compound & functional & remark & result \\
\hline
amorphous Mg2Y2O5 on InAs & ML-r2SCAN with hybrid band edges & a learned potential made the glass; this method failed a lab check & conduction band offset of Mg$_{2}$Y$_{2}$O$_{5}$ with respect to InAs 3.1 eV \\
amorphous Sr0.8Hf0.2O1.2 on Ge & ML-r2SCAN with hybrid band edges & a learned potential made the glass; this method failed a lab check & conduction band offset of Sr$_{0.8}$Hf$_{0.2}$O$_{1.2}$ with respect to Ge 2.1 eV \\
a-Lu$_{0.7}$Zr$_{0.3}$O$_{1.65}$ on InP & ML-r2SCAN with hybrid band edges & a learned potential made the glass; this method failed a lab check & conduction band offset of Lu$_{0.7}$Zr$_{0.3}$O$_{1.65}$ with respect to InP 2.5 eV \\
a-La$_{0.5}$Si$_{0.5}$O$_{1.07}$P$_{0.46}$ on GaN & ML-r2SCAN with hybrid band edges & a learned potential made the glass; this method failed a lab check & conduction band offset of La$_{0.5}$Si$_{0.5}$O$_{1.07}$P$_{0.46}$ with respect to GaN 1.9 eV \\
a-La$_{0.9}$Zn$_{0.1}$O$_{1.45}$ on SiGe & ML-r2SCAN with hybrid band edges & a learned potential made the glass; this method failed a lab check & conduction band offset of La$_{0.9}$Zn$_{0.1}$O$_{1.45}$ with respect to SiGe 2.1 eV \\
a-Ba$_{0.7}$La$_{0.3}$O$_{1.15}$ on 4H-SiC & ML-r2SCAN with hybrid band edges & a learned potential made the glass; this method failed a lab check & conduction band offset of Ba$_{0.7}$La$_{0.3}$O$_{1.15}$ with respect to 4H-SiC -0.4 eV \\
a-GeO$_{2}$ on SiGe & ML-r2SCAN with hybrid band edges & a learned potential made the glass; this method failed a lab check & conduction band offset of GeO$_{2}$ with respect to SiGe 0.9 eV \\
a-Si$_{0.8}$In$_{0.2}$O$_{1.9}$ on InGaSb$_{2}$ & ML-r2SCAN with hybrid band edges & a learned potential made the glass; this method failed a lab check & conduction band offset of Si$_{0.8}$In$_{0.2}$O$_{1.9}$ with respect to InGaSb$_{2}$ 2.8 eV \\
a-Al$_{0.8}$Y$_{0.2}$O$_{1.5}$ on single-layer WS$_{2}$ & ML-r2SCAN with hybrid band edges & a learned potential made the glass; this method failed a lab check & conduction band offset of Al$_{0.8}$Y$_{0.2}$O$_{1.5}$ with respect to WS$_{2}$ 2.1 eV \\
a-AlTiO₄/4H-SiC & ML-r2SCAN with hybrid band edges & a learned potential made the glass; this method failed a lab check & conduction band offset of AlTiO$_{4}$ with respect to 4H-SiC 0.0 eV \\
a-P$_{0.6}$Al$_{0.4}$O$_{2.1}$ on single-layer WSe$_{2}$ & ML-r2SCAN with hybrid band edges & a learned potential made the glass; this method failed a lab check & conduction band offset of P$_{0.6}$Al$_{0.4}$O$_{2.1}$ with respect to WSe$_{2}$ 2.0 eV \\
a-Mg$_{0.9}$Hf$_{0.1}$O$_{1.1}$ on Ge$_{7}$Sn & ML-r2SCAN with hybrid band edges & a learned potential made the glass; this method failed a lab check & conduction band offset of Mg$_{0.9}$Hf$_{0.1}$O$_{1.1}$ with respect to Ge$_{7}$Sn 2.9 eV \\